Estimates for ideal, clean interfaces

With surrogate r2SCAN+rVV10, we obtain for R3̄ La₄Ti₃O₁₂(0001) deposited on Fm3̄m K₂Te(111) a separation work of 0.96 J m⁻².